# Neural-network predictions for real and hypothetical materials

melt-quenched amorphous tungsten silicon titanium gallium oxide (Si/(W+Si+Ti+Ga) = 0.15, Ti/(W+Si+Ti+Ga) = 0.14, Ga/(W+Si+Ti+Ga) = 0.05)
functional: ML-r²SCAN+rVV10
remark: a learned potential made the glass
E-modulus: 42 GPa

a-W–Al–Si (58 at.% W, 21 at.% Al and 21 at.% Si)
functional: ML-r2SCAN meta-GGA
remark: a learned potential made the glass; the modulus is about 15% above a fully relaxed glass's
E-modulus: 209 GPa

melt-quenched amorphous HfB (atomic ratio Hf:B = 30:70)
functional: ML-r2SCAN meta-GGA
remark: a learned potential made the glass; the modulus is about 15% above a fully relaxed glass's
E-modulus: 247 GPa

melt-quenched amorphous aluminum silicon niobium oxide (Si/(Al+Si+Nb) = 0.21, Nb/(Al+Si+Nb) = 0.2)
functional: ML-r²SCAN+rVV10
remark: a learned potential made the glass
E-modulus: 110 GPa

melt-quenched amorphous Zn–As–Te (9 at.% Zn, 19 at.% As and 72 at.% Te)
functional: ML-r²SCAN+rVV10
remark: a learned potential made the glass
E-modulus: 21 GPa

melt-quenched amorphous SiBZrON (32.3 at.% Si, 3.8 at.% B, 1.9 at.% Zr, 37.8 at.% O and 24.2 at.% N)
functional: ML-r²SCAN+rVV10
remark: a learned potential made the glass
E-modulus: 124 GPa

a-Co–W–B (63 at.% Co, 5 at.% W and 32 at.% B)
functional: ML-r2SCAN meta-GGA
remark: a learned potential made the glass; the modulus is about 15% above a fully relaxed glass's
E-modulus: 217 GPa

melt-quenched amorphous SiZrYON (21.7 at.% Si, 11.8 at.% Zr, 5.9 at.% Y, 30.3 at.% O and 30.3 at.% N)
functional: ML-r²SCAN+rVV10
remark: a learned potential made the glass
E-modulus: 139 GPa

melt-quenched amorphous Ti–C–H (12 at.% Ti, 72 at.% C and 16 at.% H, ρ = 2.959 g/cm³)
functional: ML-r²SCAN+rVV10
remark: a learned potential made the glass
E-modulus: 494 GPa

melt-quenched amorphous Ti–Si–C–N (47 at.% Ti, 4 at.% Si, 31 at.% C and 18 at.% N, ρ = 2.803 g/cm³)
functional: ML-r²SCAN+rVV10
remark: a learned potential made the glass
E-modulus: 286 GPa

a-HfO2-SiO2-GeO2 (35 mol% SiO2 and 12 mol% GeO2, balance HfO2)
functional: ML-r²SCAN+rVV10
remark: a learned potential made the glass
E-modulus: 97 GPa

melt-quenched amorphous aluminum niobium hafnium oxide (Nb/(Al+Nb+Hf) = 0.31, Hf/(Al+Nb+Hf) = 0.24)
functional: ML-r²SCAN+rVV10
remark: a learned potential made the glass
E-modulus: 125 GPa

melt-quenched amorphous zinc tin aluminum oxide (Sn/(Zn+Sn+Al) = 0.28, Al/(Zn+Sn+Al) = 0.13)
functional: ML-r²SCAN+rVV10
remark: a learned potential made the glass
E-modulus: 112 GPa

melt-quenched amorphous silicon zirconium sodium aluminum oxide (Zr/(Si+Zr+Na+Al) = 0.16, Na/(Si+Zr+Na+Al) = 0.12, Al/(Si+Zr+Na+Al) = 0.1)
functional: ML-r²SCAN+rVV10
remark: a learned potential made the glass
E-modulus: 68 GPa

melt-quenched amorphous Te–Se (51 at.% Te and 49 at.% Se)
functional: ML-r²SCAN+rVV10
remark: a learned potential made the glass
E-modulus: 17 GPa

amorphous Zn54Zr46 oxide
functional: ML-r²SCAN+rVV10
remark: a learned potential made the glass
E-modulus: 114 GPa

amorphous In73Hf22Ga5 oxide
functional: ML-r²SCAN+rVV10
remark: a learned potential made the glass
E-modulus: 115 GPa

amorphous Ge15As28Se57
functional: ML-r²SCAN+rVV10
remark: a learned potential made the glass
E-modulus: 16 GPa

melt-quenched amorphous Ge–Sb–Te–S (21 at.% Ge, 27 at.% Sb, 28 at.% Te and 24 at.% S)
functional: ML-r²SCAN+rVV10
remark: a learned potential made the glass
E-modulus: 24 GPa

melt-quenched amorphous HfAlON (33.2 at.% Hf, 7.8 at.% Al, 20.6 at.% O and 38.3 at.% N)
functional: ML-r²SCAN+rVV10
remark: a learned potential made the glass
E-modulus: 171 GPa

melt-quenched amorphous B–P (14 at.% B and 86 at.% P)
functional: ML-r2SCAN meta-GGA
remark: a learned potential made the glass; the modulus is about 15% above a fully relaxed glass's
E-modulus: 56 GPa

melt-quenched amorphous silicon lanthanum hafnium oxide (La/(Si+La+Hf) = 0.26, Hf/(Si+La+Hf) = 0.25)
functional: ML-r²SCAN+rVV10
remark: a learned potential made the glass
E-modulus: 84 GPa

amorphous Fe43Ir37B20 oxide
functional: ML-r²SCAN+rVV10
remark: a learned potential made the glass
E-modulus: 82 GPa

melt-quenched amorphous SiLiON (30.6 at.% Si, 14.4 at.% Li, 28.6 at.% O and 26.4 at.% N)
functional: ML-r²SCAN+rVV10
remark: a learned potential made the glass
E-modulus: 132 GPa

melt-quenched amorphous zinc lanthanum oxide (La/(Zn+La) = 0.5)
functional: ML-r²SCAN+rVV10
remark: a learned potential made the glass
E-modulus: 79 GPa

melt-quenched amorphous Ge–Sb–Se (16 at.% Ge, 29 at.% Sb and 55 at.% Se)
functional: ML-r²SCAN+rVV10
remark: a learned potential made the glass
E-modulus: 20 GPa

melt-quenched amorphous SiScON (28.6 at.% Si, 8.1 at.% Sc, 51.3 at.% O and 12 at.% N)
functional: ML-r²SCAN+rVV10
remark: a learned potential made the glass
E-modulus: 99 GPa

melt-quenched amorphous tungsten lanthanum oxide (La/(W+La) = 0.23)
functional: ML-r²SCAN+rVV10
remark: a learned potential made the glass
E-modulus: 39 GPa

amorphous Sc49H51 at 1.873 g/cm³
functional: ML-r²SCAN+rVV10
remark: a learned potential made the glass
E-modulus: 72 GPa

melt-quenched amorphous hafnium barium zirconium silicon oxide (Ba/(Hf+Ba+Zr+Si) = 0.23, Zr/(Hf+Ba+Zr+Si) = 0.1, Si/(Hf+Ba+Zr+Si) = 0.08)
functional: ML-r²SCAN+rVV10
remark: a learned potential made the glass
E-modulus: 95 GPa

melt-quenched amorphous YSe (atomic ratio Y:Se = 60:40)
functional: ML-r²SCAN+rVV10
remark: a learned potential made the glass
E-modulus: 61 GPa

a-Ni–Pt–B (66 at.% Ni, 6 at.% Pt and 28 at.% B)
functional: ML-r2SCAN meta-GGA
remark: a learned potential made the glass; the modulus is about 15% above a fully relaxed glass's
E-modulus: 142 GPa